These calculated values have been blurred a little, so none is exact

[approximate hybrid DFT (HSE06)] monoclinic HfO2 (P21/c), Ba on Hf's site next to N on O's site (remark: Ba_Hf–N_O(+4) may not be converged; the host may rearrange around Ba_Hf–N_O(+4); the host may rearrange around Ba_Hf(0)): Eb (energy released on pairing) for (Ba_Hf-N_O) (q = +4) formed from Ba_Hf (q = 0) + N_O (q = +4) = 2.52 eV